# Approximate values from a learned model for known or invented materials

According to ML-r2SCAN+rVV10 with HSE06 band edges, orthorhombic LaRh(010) on a hexagonal YSF(10-10) substrate (remark: this method failed a lab check) has an n-type Schottky barrier of 0.26 eV.
At the ML-HSEsol level, CdZn7Te2S6 (P3m1) shows a formation energy of -0.81 eV/atom.